Machine-learning estimates, not calculations

Within surrogate hybrid DFT (HSE06), the complex formed by W at the Ti position and Ge at the Ti position in anatase (TiO2) is found to have a binding energy of the complex (Ge_{Ti}^0 + W_{Ti}^0 ⇌ (Ge_{Ti}–W_{Ti})^0, positive if bound) of -0.01 eV.
The complex formed by Mg at the Al position and K at the Al position in AlAs was studied in ML-hybrid DFT (HSE06), where its binding energy of the complex (neutral pair from neutral constituents, positive if bound) equals 0.39 eV.